Machine-learning estimates, not calculations

## Si, Si-vacancy-assisted migration of Si-site Au, +1 charge state
ML-predicted DFT (r2SCAN) results
migration barrier: 1.14 eV

## Y3Al5O12 (Ia-3d), Zr migration by the interstitial mechanism, garnet, charge +4
estimated hybrid DFT (HSE06) results
migration barrier: 1.65 eV